Machine-learning estimates

Calculations on the Si₁₋ₓGeₓ (x = 0.21875)/Si₁₋ₓGeₓ (x = 0.8125) heterojunction, coherently strained to (110)-oriented Si₀.₇₅Ge₀.₂₅ with ML-HSE06 with spin–orbit coupling (remark: this method failed a lab check) yield a valence band offset E_v(Si₀.₇₈₁₂₅Ge₀.₂₁₈₇₅) − E_v(Si₀.₁₈₇₅Ge₀.₈₁₂₅) of -0.62 eV.

With ML-HSE06 with spin–orbit coupling, we obtain for the InₓGa₁₋ₓAs (x = 0.5625)/AlAs heterojunction, coherently strained to (001)-oriented InP (remark: this method failed a lab check) a valence band offset E_v(In₀.₅₆₂₅Ga₀.₄₃₇₅As) − E_v(AlAs) of 0.41 eV.

With ML-HSE06 with spin–orbit coupling, we obtain for the In₀.₉₃₇₅Ga₀.₀₆₂₅As₀.₆₈₇₅P₀.₃₁₂₅/InAs₁₋ₓPₓ (x = 0.75) heterojunction, coherently strained to (110)-oriented InP (remark: this method failed a lab check) a valence band offset E_v(In₀.₉₃₇₅Ga₀.₀₆₂₅As₀.₆₈₇₅P₀.₃₁₂₅) − E_v(InAs₀.₂₅P₀.₇₅) of 0.26 eV.

With ML-HSE06 with spin–orbit coupling, we obtain for GaSb/In0.125Ga0.875As0.3125Sb0.6875 on Zn0.125Cd0.875Se(001) (remark: this method failed a lab check) a valence band offset E_v(GaSb) − E_v(In₀.₁₂₅Ga₀.₈₇₅As₀.₃₁₂₅Sb₀.₆₈₇₅) of 0.16 eV.

With ML-HSE06 with spin–orbit coupling, we obtain for the In₀.₆₂₅Ga₀.₃₇₅P₀.₇₅Sb₀.₂₅/Al₀.₀₆₂₅Ga₀.₉₃₇₅As₀.₁₈₇₅Sb₀.₈₁₂₅ heterojunction, coherently strained to (001)-oriented InP (remark: this method failed a lab check) a valence band offset E_v(In₀.₆₂₅Ga₀.₃₇₅P₀.₇₅Sb₀.₂₅) − E_v(Al₀.₀₆₂₅Ga₀.₉₃₇₅As₀.₁₈₇₅Sb₀.₈₁₂₅) of -0.60 eV.

With ML-HSE06 with spin–orbit coupling, we obtain for ZnO/Al0.125Ga0.875N on GaN(0001) (remark: this method failed a lab check) a valence band offset E_v(ZnO) − E_v(Al₀.₁₂₅Ga₀.₈₇₅N) of 0.18 eV.

With ML-HSE06 with spin–orbit coupling, we obtain for the Hg₀.₂₅Cd₀.₅₆₂₅Mg₀.₁₈₇₅S/Hg₀.₁₈₇₅Zn₀.₁₈₇₅Mg₀.₆₂₅S heterojunction, coherently strained to (110)-oriented GaAs (remark: this method failed a lab check) a valence band offset E_v(Hg₀.₂₅Cd₀.₅₆₂₅Mg₀.₁₈₇₅S) − E_v(Hg₀.₁₈₇₅Zn₀.₁₈₇₅Mg₀.₆₂₅S) of 0.48 eV.

Calculations on the GaAs₁₋ₓPₓ (x = 0.1875)/Al₀.₁₈₇₅Ga₀.₈₁₂₅As₀.₇₅P₀.₂₅ heterojunction, coherently strained to (110)-oriented GaAs with ML-HSE06 with spin–orbit coupling (remark: this method failed a lab check) yield a valence band offset E_v(GaAs₀.₈₁₂₅P₀.₁₈₇₅) − E_v(Al₀.₁₈₇₅Ga₀.₈₁₂₅As₀.₇₅P₀.₂₅) of 0.13 eV.

With ML-HSE06 with spin–orbit coupling, we obtain for the InₓGa₁₋ₓP (x = 0.3125)/Al₀.₂₅Ga₀.₇₅As₀.₃₇₅P₀.₆₂₅ heterojunction, coherently strained to (001)-oriented In₀.₄₂₅Ga₀.₅₇₅As (remark: this method failed a lab check) a valence band offset E_v(In₀.₃₁₂₅Ga₀.₆₈₇₅P) − E_v(Al₀.₂₅Ga₀.₇₅As₀.₃₇₅P₀.₆₂₅) of -0.08 eV.

Calculations on the InAs₁₋ₓSbₓ (x = 0.25)/CdS₀.₆₈₇₅Se₀.₁₂₅Te₀.₁₈₇₅ heterojunction, coherently strained to (001)-oriented GaSb with ML-HSE06 with spin–orbit coupling (remark: this method failed a lab check) yield a valence band offset E_v(InAs₀.₇₅Sb₀.₂₅) − E_v(CdS₀.₆₈₇₅Se₀.₁₂₅Te₀.₁₈₇₅) of 0.99 eV.

With ML-HSE06 with spin–orbit coupling, we obtain for the InₓGa₁₋ₓAs (x = 0.875)/InAs₁₋ₓPₓ (x = 0.9375) heterojunction, coherently strained to (110)-oriented In₀.₃₇₅Al₀.₆₂₅As (remark: this method failed a lab check) a valence band offset E_v(In₀.₈₇₅Ga₀.₁₂₅As) − E_v(InAs₀.₀₆₂₅P₀.₉₃₇₅) of 0.54 eV.

Calculations on the Si₁₋ₓGeₓ (x = 0.65625)/MgS heterojunction, coherently strained to (001)-oriented Si₀.₅₆₂₅Ge₀.₄₃₇₅ with ML-HSE06 with spin–orbit coupling (remark: this method failed a lab check) yield a valence band offset E_v(Si₀.₃₄₃₇₅Ge₀.₆₅₆₂₅) − E_v(MgS) of 2.49 eV.